Estimates for ideal, clean interfaces

According to ML-estimated r2SCAN+rVV10, Ir2Si (100) (Pnma)/Cu3Au (110) (Pm-3m) has a work of separation of 4.09 J/m².
At the ML-estimated r2SCAN+rVV10 level, MoTe2 (0001) (P63/mmc)/Rb2SnCl6 (111) (Fm-3m) shows a work of separation of 0.25 J/m².
According to ML-estimated r2SCAN+rVV10, HfIr3 (100) (Pm-3m)/K2Te (110) (Fm-3m) (remark: this method failed a lab check: work of separation) has a work of separation of 1.52 J/m².
According to ML-estimated r2SCAN+rVV10, Ru (10-10) (P63/mmc)/TaN (10-10) (P-6m2) has a work of separation of 3.27 J/m².
According to ML-estimated r2SCAN+rVV10, Hf (10-11) (P63/mmc)/PaIr3 (111) (Pm-3m) has a work of separation of 4.7 J/m².
According to ML-estimated r2SCAN+rVV10, Ag (110) (Fm-3m)/LuRh2 (110) (Fd-3m) has a work of separation of 3.12 J/m².
At the ML-estimated r2SCAN+rVV10 level, Zr3Te (110) (I-4)/V3Sb (110) (Pm-3n) shows a work of separation of 4.61 J/m².
According to ML-estimated r2SCAN+rVV10, TaB (111) (Cmcm)/BaAl2Te4 (100) (P4/nbm) (remark: this method failed a lab check: work of separation) has a work of separation of 0.93 J/m².
According to ML-estimated r2SCAN+rVV10, Fm-3m PbS(100) on Fdd2 Sr3As4(110) has a work of separation of 0.72 J/m².
At the ML-estimated r2SCAN+rVV10 level, Cu6Sn5 (100) (C2/c)/Ti3AlN (110) (Pm-3m) shows a work of separation of 3.43 J/m².
At the ML-estimated r2SCAN+rVV10 level, CoAl (111) (Pm-3m)/Ni (111) (Fm-3m) shows a work of separation of 4.25 J/m².
According to ML-estimated r2SCAN+rVV10, Fm-3m ScB12(111) on P63mc BeO(0001)A (remark: this method failed a lab check: work of separation) has a work of separation of 3.1 J/m².